Machine-learning estimates, not calculations

Calculations on Ca on Al's site next to Cd on Al's site in alpha-Al2O3 (space group R-3c) with ML-DFT-HSE06 yield a pairing energy (energy released on pairing) for EF at the VBM of 0.09 eV.
With ML-estimated DFT-HSE06, we obtain for a complex of a Cl interstitial defect and a H interstitial defect (Cl_i–H_i) in sinoite (Si2N2O) a pairing energy (energy released on pairing) for (Cl_i-H_i)²⁺ formed from Cl_i⁺ + H_i⁺ of -0.34 eV.